Output of a DFT surrogate for known or invented materials (not simulated directly)

Crystal & Space group & Case & Functional & Remark & Result \\
\hline
rhombohedral PbCaF6 & R-3, No. 148 & - & ML-DFT (r2SCAN) & - & clamped-ion dielectric permittivity ε(∞) 2.2 \\
Ni(001) coating on Ti2N(111) & - & - & ML-r2SCAN+rVV10 & this method failed a lab check & interfacial cleavage energy 3.9 J/m^2 \\
KMgF3(100)/RbO(001) interface, fit 4 & - & - & ML-r2SCAN+rVV10 with HSE06 band edges & - & VBO (KMgF3 relative to RbO) -6.8 eV \\
Ta4Se5Au5 & I-4 & - & ML-DFT (r2SCAN) & - & G 24 GPa \\
a-Si0.54Mg0.29Ta0.17O1.013N0.522 & - & - & ML-DFT (r2SCAN) & a learned potential made the glass & formation energy -2.2 eV per atom \\
W(110) coating on ZrSiO4(100) & - & - & ML-r2SCAN+rVV10 & this method failed a lab check & interfacial cleavage energy 1.4 J/m^2 \\
tetragonal BaCuSBr & P4/nmm, No. 129 & (1 0 2) slab, from the bulk band edges & ML-hybrid DFT (HSE06) & - & ionization energy 4.4 eV \\
TiPtSi & F-43m & (100) surface & ML-RPBE & - & adsorption energy of atomic hydrogen at the GGA-RPBE level -0.4 eV \\
cubic ScVCrPt & F-43m, No. 216 & - & ML-r2SCAN, quasi-harmonic to first order & - & mean linear thermal expansion coefficient at 300 K from r2SCAN 11 ppm/°C \\
tetragonal KIn2AsSe2 & I-4m2, No. 119 & (0 0 1) slab & ML-DFT (r2SCAN) & - & surface energy σ 0.3 J/m^2 \\
amorphous Ge14Sb9Se69Te8 & - & - & ML-DFT (r2SCAN) & a learned potential made the glass & low-frequency dielectric constant 13 \\
fcc Co(111)/hexagonal CdSe(10-10) & - & - & ML-r2SCAN+rVV10 & this method failed a lab check & work of separation (WoS) 1.5 J/m^2 \\
orthorhombic ZnMgMn3O8 & Cmc21, No. 36 & - & ML-r2SCAN+U & - & predicted energy gap 1.9 eV \\
tetragonal AgGa2AsSe2 & I-4m2, No. 119 & point defect Rh(Ga) & ML-hybrid DFT (HSE06) & further charges may be stable & acceptor ionization energy (0/-) 0.6 eV \\
orthorhombic RbTlUO4 & Pmn21, No. 31 & - & ML-DFT (r2SCAN) & - & clamped-ion dielectric permittivity ε(∞) 4.3 \\
tetragonal Fe4Co & I4/mmm, No. 139 & (1 1 0) slab & ML-DFT (r2SCAN) & - & H adsorption energy (r2SCAN) -0.8 eV \\
cubic Gd4LaGa12 & Im-3m, No. 229 & (1 1 1) slab & ML-DFT (r2SCAN) & - & surface energy σ 1.1 J/m^2 \\
AlSb/InAs0.5P0.5 on AlSb(001) & - & - & ML-HSE06 with spin–orbit coupling & this method failed a lab check & VBO (AlSb relative to InAs0.5P0.5) 0.2 eV \\
SrMgZn4Al4Ge4 & P-3m1 & - & ML-DFT (r2SCAN) & - & G 39 GPa \\
amorphous Zn42Ga35In23 oxide & - & - & ML-r2SCAN+rVV10 & a learned potential made the glass & mass per unit volume 5.8 g cm⁻³ \\
PtTe in contact with AlN(0001) & - & - & ML-r2SCAN with HSE06 band edges & this method failed a lab check & Schottky barrier Φn 2.2 eV \\
tetragonal Rh2SeAl & I4/mmm, No. 139 & (2 1 1) slab & ML-DFT (r2SCAN) & - & O adsorption energy (r2SCAN) 0.2 eV \\
monoclinic Hf3Zr2Co2 & C2/m, No. 12 & - & ML-DFT (r2SCAN) & - & G 45 GPa \\
YF3(101)/trigonal GeO2(10-11) & - & - & ML-r2SCAN+rVV10 & this method failed a lab check & work of separation (WoS) 1.1 J/m^2 \\
trigonal calcium difluoride & P3121, No. 152 & (01-12) slab & ML-r2SCAN+U & - & ionization energy 8.4 eV \\
ω-hafnium metal & - & Sc at infinite dilution & ML-DFT (r2SCAN) & - & dissolution energy from the elemental solute 0.0 eV \\
cubic Co6NiPd & Fm-3m, No. 225 & - & ML-DFT (r2SCAN) & - & predicted energy gap 0.0 eV \\
B1 sodium hydride & - & - & ML-DFT (r2SCAN) & - & static k value 7 \\
monoclinic ZnTi2N3 & C2/m, No. 12 & - & ML-DFT (r2SCAN) & - & B0 248 GPa \\
amorphous 59.4SiO2–21.2La2O3–19.4TiO2 (mol%) & - & - & ML-DFT (r2SCAN) & a learned potential made the glass & formation energy -3.3 eV per atom \\
monoclinic InHfF5 & P21/c, No. 14 & - & ML-DFT (r2SCAN) & - & effective mass of a hole (m*h) 3.0 m_0 \\
amorphous 26.6In2O3–41.8ZnO–31.6SiO2 (mol%) & - & - & ML-r2SCAN+rVV10 & a learned potential made the glass & mass per unit volume 5.3 g cm⁻³ \\